ML-DFT (r2SCAN) gives Ga5CoTb (space group P4/mmm) a bulk resistivity at room temperature of 13.8 μΩ·cm. ML-r²SCAN+rVV10 predicts that K2CN2 (potassium cyanamide) (space group P-62c) has a m_e* of 0.59 m_e.